{"formula": "Al₂InCuPt₂Hf₃", "sg": "P3m1, trigonal", "case": "neutral V_Cu center, in the copper-rich limit", "xc": "ML-r2SCAN", "formation enthalpy [eV]": 2.3}
{"formula": "face-centered tetragonal In", "case": "dilute Ti impurity", "xc": "ML-r2SCAN", "solution energy relative to the elemental solute [eV]": 0.3}
{"formula": "AuMg/a-Al₂O₃ gate stack", "xc": "ML-r2SCAN", "remark": "a learned potential made the glass; this method failed a lab check", "effective gate work function φm,eff [eV]": 3.6}
{"formula": "Pd₂Ni₄FeS₂", "sg": "P1̄, triclinic", "xc": "ML-r2SCAN", "elastic shear modulus [GPa]": 43}
{"formula": "AlGdO₃", "sg": "Pnma, orthorhombic", "xc": "ML-HSE06, on the structure from r²SCAN", "ε∞ (HSE06)": 3.9}
{"formula": "Os₃Sr/a-SiO₂ gate stack", "xc": "ML-r2SCAN", "remark": "a learned potential made the glass; this method failed a lab check", "effective gate work function φm,eff [eV]": 3.0}
{"formula": "ordered Sb₃AsSe₁.₅S₄.₅", "sg": "Imma, orthorhombic", "xc": "ML-HSE06", "predicted band gap [eV]": 0.9}
{"formula": "(112̄1) Bi₃Ba₉N₂ surface", "sg": "P3̄m1, trigonal", "xc": "an ML model of the study of adsorption in HSE06 (starting from r²SCAN's structures)", "energy of chlorine adsorption with the Heyd–Scuseria–Ernzerhof (HSE06) functional [eV]": -3.1}
{"formula": "Ga₀.₁Ge₀.₃₂Te₀.₁₆S₀.₄₂ glass", "xc": "ML-r²SCAN+D3", "remark": "a learned potential made the glass", "formation energy [eV atom⁻¹]": -0.3}
{"formula": "Sr4Mg3F14", "sg": "P-62m", "xc": "ML-HSE06", "high-frequency dielectric constant ε∞": 2.1}
{"formula": "Na₂Y₅Te₂", "sg": "Cmce, orthorhombic", "xc": "ML-r2SCAN", "elastic shear modulus [GPa]": 18}
{"formula": "CoCsO₄", "sg": "C2/m, monoclinic", "xc": "ML-r²SCAN+U and HSE06", "total (electronic + ionic) dielectric constant": 7}
{"formula": "Y₄LaGe₃Sb₃S₁₈", "sg": "P1̄, triclinic", "xc": "ML-r2SCAN", "high-frequency dielectric constant ε∞": 6.7}
{"formula": "Ta(110)/triclinic HfZrO₄(101) [baddeleyite (-101)]", "xc": "ML-r²SCAN+rVV10 with HSE06 band edges", "remark": "this method failed a lab check", "Ec − EF at the interface [eV]": 1.1}
{"formula": "CuPbP2O7", "sg": "C2", "case": "(001) surface", "xc": "ML-r²SCAN+U", "IP [eV]": 6.9}
{"formula": "ZnS/InAs heterostructure, (110) orientation, at the in-plane lattice constant of GaAs", "xc": "ML-HSE06 with spin–orbit coupling", "remark": "this method failed a lab check", "conduction band lineup (InAs measured from ZnS) [eV]": -0.7}
{"formula": "SrIr3Ga2", "sg": "P6/mmm", "xc": "ML-r2SCAN", "predicted band gap [eV]": 0.0}
{"formula": "Cr₃K₃Br₂ClF₆", "sg": "P1, triclinic", "xc": "ML-r²SCAN+U+rVV10", "E_f [eV atom⁻¹]": -2.4}
{"formula": "Os₂NiMn₃Sc₃O₁₂", "sg": "R3̄m, rhombohedral", "xc": "ML-r²SCAN+U", "remark": "without LO-TO splitting", "highest phonon wavenumber at q = 0 (without LO–TO splitting) [cm⁻¹]": 713}
{"formula": "InAlAs (In content 12.5%)/In₀.₂₅Al₀.₇₅As₀.₃₇₅Sb₀.₆₂₅ heterostructure, (001) orientation, at the in-plane lattice constant of Al₀.₈₇₅Ga₀.₁₂₅As", "xc": "ML-HSE06 with spin–orbit coupling", "remark": "this method failed a lab check", "conduction band lineup (In₀.₂₅Al₀.₇₅As₀.₃₇₅Sb₀.₆₂₅ measured from In₀.₁₂₅Al₀.₈₇₅As) [eV]": -0.1}
{"formula": "BaAg(TiO3)2", "sg": "C2/c", "xc": "ML-r2SCAN", "remark": "without LO-TO splitting", "highest phonon wavenumber at q = 0 (without LO–TO splitting) [cm⁻¹]": 805}
{"formula": "EuAsO₄", "sg": "C2/c, monoclinic", "xc": "ML-r2SCAN", "remark": "without LO-TO splitting", "highest phonon wavenumber at q = 0 (without LO–TO splitting) [cm⁻¹]": 847}
{"formula": "(011̄3) C₂Sc₆N surface", "sg": "P3̄m1, trigonal", "xc": "ML-r2SCAN", "surface formation energy [J m-2]": 1.4}
{"formula": "interface between Cd(0001) and CaCO₃(101̄4)", "xc": "ML-r²SCAN+rVV10 with HSE06 band edges", "Ec − EF at the interface [eV]": 3.3}